Calculated results with some random noise added

According to approximate HSE06 hybrid DFT, a complex of a N-for-O substitution and a Sr-for-La substitution (N_O–Sr_La) in rhombohedral lanthanum aluminium oxide (remark: the host may rearrange around N_O–Sr_La(+1)) has a (1-/1+) thermodynamic transition level above the valence band edge of 1.27 eV. According to approximate HSE06 hybrid DFT, a N-for-O substitution (N_O) in tetragonal germanium(IV) oxide has a (1-/0) thermodynamic transition level above the valence band edge of 2.58 eV. At the approximate HSE06 hybrid DFT level, a complex of a C-for-O substitution and an interstitial Cu atom (C_O–Cu_i) in m-hafnium(IV) oxide (remark: C_O–Cu_i(+5) may not be converged; the host may rearrange around C_O–Cu_i(+4); a level of C_O–Cu_i may be missing) shows a (4+/5+) thermodynamic transition level above the valence band edge of 2.31 eV. According to approximate HSE06 hybrid DFT, Al on Ge's site next to S on Ge's site in diamond-cubic Ge (Fd-3m) has a (0/1+) thermodynamic transition level above the valence band edge of 0.5 eV. According to approximate HSE06 hybrid DFT, a complex of a Be-for-Si substitution and a vanadium-for-Si substitution in 4H-carborundum (No. 186) has a (2-/1-) thermodynamic transition level above the valence band edge of 1.73 eV. At the approximate HSE06 hybrid DFT level, a selenium–tungsten divacancy (V_Se–V_W) in 2H-tungsten(IV) selenide (remark: a lower state of v_Se–v_W(-1) may be missing; the host may rearrange around v_Se–v_W(-2)) shows a (2-/1-) thermodynamic transition level above the valence band edge of 1.25 eV. At the approximate HSE06 hybrid DFT level, a complex of a Sr-for-Hf substitution and an O-site vacancy (Sr_Hf–V_O) in ordered Hf0.5Zr0.5O2 (No. 7) (ordered alloy) shows a (2-/1-) thermodynamic transition level above the valence band edge of 4.74 eV. At the approximate HSE06 hybrid DFT level, a complex of a N-for-O substitution and an Y-for-Hf substitution (N_O–Y_Hf) in hafnon (hafnium(IV) silicate) (remark: N_O–Y_Hf(+4) may not be converged; the host may rearrange around N_O–Y_Hf(+1); the host may rearrange around N_O–Y_Hf(+4)) shows a (1+/4+) thermodynamic transition level above the valence band edge of 1.35 eV. At the approximate HSE06 hybrid DFT level, a complex of a C-for-O substitution and a Zr-for-In substitution (C_O–Zr_In) in c-diindium trioxide (remark: C_O–Zr_In(+2) has rearranged away from the named sites) shows a (0/2+) thermodynamic transition level above the valence band edge of 2.51 eV. At the approximate HSE06 hybrid DFT level, a complex of an As-for-Si substitution and an O self-interstitial (As_Si–O_i) in α-quartz silicon(IV) oxide (No. 154) shows a (0/1+) thermodynamic transition level above the valence band edge of 2.17 eV. At the approximate HSE06 hybrid DFT level, a vacancy of O next to a vacancy of O in cubic Y2O3 (Ia-3) (remark: at or just beyond a band edge in HSE06) shows a (3-/1-) thermodynamic transition level above the valence band edge of 5.49 eV. At the approximate HSE06 hybrid DFT level, a complex of a La-for-Zr substitution and an O-site vacancy (La_Zr–V_O) in monoclinic zirconium(IV) oxide shows a (0/1+) thermodynamic transition level above the valence band edge of 4.52 eV. According to approximate HSE06 hybrid DFT, a complex of a Ca-for-Ga substitution and a F-for-O substitution (Ca_Ga–F_O) in monoclinic gallium sesquioxide has a (0/1+) thermodynamic transition level above the valence band edge of 0.72 eV. At the approximate HSE06 hybrid DFT level, a complex of a Mg-for-Al substitution and a Mg-for-Al substitution (Mg_Al–Mg_Al) in wurtzite aluminium nitride (No. 186) shows a (0/1+) thermodynamic transition level above the valence band edge of -0.03 eV. At the approximate HSE06 hybrid DFT level, Be on Ga's site next to a vacancy of Ga in zinc-blende GaSb (F-43m) (remark: Be_Ga–v_Ga(-1) may not be converged) shows a (2-/1-) thermodynamic transition level above the valence band edge of -0.31 eV. At the approximate HSE06 hybrid DFT level, N on P's site next to Si on Ga's site in zinc-blende GaP (F-43m) shows a (0/1+) thermodynamic transition level above the valence band edge of 1.77 eV. According to approximate HSE06 hybrid DFT, Re on W's site next to a vacancy of S in 2H-WS2 (P63/mmc) has a (1-/0) thermodynamic transition level above the valence band edge of 0.99 eV. At the approximate HSE06 hybrid DFT level, N on O's site next to Zr on Al's site in α-Al2O3 (R-3c) shows a (2-/1-) thermodynamic transition level above the valence band edge of 7.91 eV. According to approximate HSE06 hybrid DFT, a complex of an Al-for-Ti substitution and an Y-for-Ti substitution (Al_Ti–Y_Ti) in anatase (titanium(IV) oxide) has a (2-/0) thermodynamic transition level above the valence band edge of 1.54 eV.